Machine-learning estimates, not calculations

{"formula": "P63/mmc Cr2AlC(10-10) on Pm-3m TbZn(110)", "xc": "ML-estimated r2SCAN+rVV10", "W_sep [J m-2]": 2.51}
{"formula": "Nb (110)/MoB (112) interface", "xc": "ML-estimated r2SCAN+rVV10", "remark": "this method has passed no lab check, and failed one on pairs that react", "W_sep [J m-2]": 4.77}